# ML estimates for real and hypothetical materials (not first-principles results)

1. amorphous Al<sub>2</sub>O<sub>3</sub>–crystalline W<sub>3</sub>TiC<sub>4</sub> interface: ML-r²SCAN (remark: a learned potential made the glass; this method failed a lab check) effective work function of the metal on the dielectric 4.2 eV
2. Hg<sub>2</sub>ZnBe<sub>7</sub>Se<sub>10</sub> [P-4m2], temperature: 300: ML-r2SCAN+rVV10 direction-averaged phonon thermal conductivity of the isotopically pure crystal at room temperature from the Boltzmann transport equation with r2SCAN 6 W m-1 K-1
3. RbH<sub>2</sub>PO<sub>2</sub> (100) surface [Pnma], from the bulk band edges: ML-HSE06 ionization potential 6.7 eV
4. chromium in copper at 750 K: ML-r²SCAN free energy of grain boundary segregation -0.3 eV
5. MnGaTeO<sub>6</sub> [C2/c]: ML-r2SCAN+U CBM effective mass 1.3 m₀
6. SmIrGe<sub>2</sub> (110) surface [Cmcm]: ML-r²SCAN E<sub>surf</sub> 1.2 J m-2
7. pyrochlore In<sub>2</sub>Ir<sub>2</sub>O<sub>7</sub> (100) surface: ML-r2SCAN+rVV10 E<sub>surf</sub> 2.0 J m-2
8. Co<sub>2</sub>Rh (211) surface [Fd-3m]: ML-RPBE C adsorption energy (RPBE) 1.8 eV
9. BiRhTeO<sub>6</sub> (10-12) surface [P-31c], from the bulk band edges: ML-HSE06 ionization potential 6.8 eV
10. BaFe<sub>3</sub>Si<sub>3</sub> (32-50) surface [P6<sub>3</sub>/m]: ML-r²SCAN vacuum work function 3.4 eV
11. Mo [Im-3m], dilute Si solute: ML-r²SCAN solution energy relative to the elemental solute -0.5 eV
12. YCuAsO [P4/nmm], neutral oxygen monovacancy (VO), under oxygen-rich conditions: ML-r²SCAN energy of formation 5.7 eV